# Neural-network predictions (not first-principles results)

Q: What does ML-r2SCAN+rVV10 give for the (001) surface of H2BOF3·H2O (P21/c)?
A: The predicted surface bandgap Eg is 7.4 eV.

Task: estimate the ML-r2SCAN+rVV10 result for the (001) surface of BaSiHg2Se6 (P21/m).
Answer: predicted surface bandgap Eg 1.3 eV

Q: What does ML-r2SCAN+rVV10 give for the (100) monoclinic Ga3F4 surface (P21/c)?
A: The predicted surface bandgap Eg is 1.5 eV.

Q: What does ML-DFT (r2SCAN) give for the (100) surface of Cu6Y2Al4O15 (C2)?
A: The predicted surface bandgap Eg is 0.3 eV.

Q: What does ML-DFT (r2SCAN) give for the (0001) trigonal Sc7WN9 surface (P312)?
A: The predicted surface bandgap Eg is 0.6 eV.

Task: estimate the ML-r2SCAN+U result for a (001) slab of orthorhombic CoPdO(PO4) (Pnma).
Answer: predicted surface bandgap Eg 0.8 eV

Task: estimate the ML-r2SCAN+rVV10 result for the (102) orthorhombic BiCsS2 surface (Pnma).
Answer: predicted surface bandgap Eg 1.9 eV

Task: estimate the ML-DFT (r2SCAN) result for the (100) tetragonal Ca3In2O5F2 surface (I4/mmm).
Answer: predicted surface bandgap Eg 1.6 eV

Task: estimate the ML-r2SCAN+U result for the (010) orthorhombic GeHg2O4F2 surface (Pnma).
Answer: predicted surface bandgap Eg 1.3 eV

Q: What does ML-DFT (r2SCAN) give for the (010) monoclinic LiCaBO3 surface (P21/c)?
A: The predicted surface bandgap Eg is 4.5 eV.

Q: What does ML-DFT (r2SCAN) give for the (010) surface of Ge(SO3)2 (P21/c)?
A: The predicted surface bandgap Eg is 2.6 eV.

Q: What does ML-DFT (r2SCAN) give for the (110) orthorhombic SrAs2Nb2O9 surface (Cmc21)?
A: The predicted surface bandgap Eg is 2.3 eV.